Estimated by a model fitted to DFT

ML-predicted r2SCAN+rVV10 gives a Cu<sub>15</sub>Si<sub>4</sub> (100)/CaSO<sub>4</sub> (010) junction (remark: this method failed a lab check: work of separation) an ideal work of separation (W<sub>sep</sub>) of 0.44 J/m².